Surrogate-model predictions

Fm-3m DyH2(111) on Fd-3m PrMg2(111)
functional: ML-r2SCAN+rVV10
work of separation: 1.44 J/m²

B-terminated ScB2(0001) (aluminium diboride structure) with a La(111) overlayer
functional: ML-r2SCAN+rVV10
remark: this method has passed no lab check, and failed one on pairs that react
work of separation: 4.64 J/m²

TaO2(110) [P42/mnm]/Ba3SnO(100) [Pm-3m] interface
functional: ML-r2SCAN+rVV10
work of separation: 1.7 J/m²

CuAu(110) [P4/mmm]/GaAs(111)A [F-43m] interface
functional: ML-r2SCAN+rVV10
remark: this method failed a lab check: work of separation
work of separation: 1.47 J/m²

Cr2AlC(0001) [P63/mmc]/NaBr(100) [Fm-3m] interface
functional: ML-r2SCAN+rVV10
remark: this method failed a lab check: work of separation
work of separation: 0.55 J/m²

LaRh2(100) [Fd-3m]/TiSe(10-10) [P63/mmc] interface
functional: ML-r2SCAN+rVV10
work of separation: 2.11 J/m²

ScNi2(100) [Fd-3m]/Co(0001) [P63/mmc] interface
functional: ML-r2SCAN+rVV10
work of separation: 3.73 J/m²

Pt(110) [Fm-3m]/IrGe(001) [Pnma] interface
functional: ML-r2SCAN+rVV10
work of separation: 3.45 J/m²